Estimates, from a fitted model

# ML-estimated modulus of compression [GPa]; ML-estimated Debye temperature Θ_D [K]
TiGaO3 | 190, 567
CeZr3Si | 80, 261
CoI1.94Cl0.06O6 | 29, 237
Ba2Mn2Te2OF2 | 50, 207
NiH2SeO5 | 54, 403
CuEuNa | 20, 168
Zn2Pd | 120, 291
Sc1.8Y0.2O3 | 190, 670
Rb3Ag7 | 28, 150
In2ZnO4 | 170, 431
Sm2Hf2O7 | 180, 459
Zr3Si0.53Ge0.47C2 | 160, 563
NaTe(SiO3)2 | 60, 435
PN | 59, 528
Ir0.4Rh0.6 | 300, 460
Ta0.92Nb0.08C0.99 | 340, 604
KBaFe2As3H4O14 | 61, 396
Ti2CoC (space group P63/mmc, hexagonal) | 180, 550
Sr0.06Ca0.94CO3 | 70, 485
GeRhZr | 170, 360
MnC2(OAs)2 | 24, 224
Na2ReO4 | 40, 319
GdFeBi | 68, 210
WO (space group I41/amd, tetragonal) | 270, 380
CaV2Zn2O8 | 78, 399
Ta3Pb | 160, 185
MnRu (space group P63/mmc, hexagonal) | 190, 421
FeBr | 22, 165
TbTiO2 | 160, 439
Mn0.94Ge0.06O | 150, 496
Ir0.1675W0.5025Se2 | 28, 165
BaYbSi4N7 | 180, 628